Estimated by a model fitted to DFT

Formula & Space group & Case & Method & Result \\
\hline
ferroelectric orthorhombic HfO2 & - & nickel substituting for hafnium beside niobium substituting for hafnium & ML-HSE06 & binding energy (positive if they attract) (Nb_Hf(-2) + Ni_Hf(-3) → Nb_Hf–Ni_Hf(-5)) -0.34 eV \\
wurtzite AlN & - & Si_Al-Na_i pair & surrogate HSE06 & binding energy, neutral complex from neutral partners 1.59 eV \\
α-quartz SiO2 & - & Y on the Si site beside a Cd atom occupying a Si site & ML-predicted HSE06 & binding energy of the neutral pair 1.83 eV \\
Cu2O & Pn-3m & nearest-neighbour pair of C at a site normally held by Cu and Zr occupying one Cu site & surrogate HSE06 & energy gain upon C_Cu(-1) + Zr_Cu(+1) → C_Cu–Zr_Cu(0) 1.33 eV \\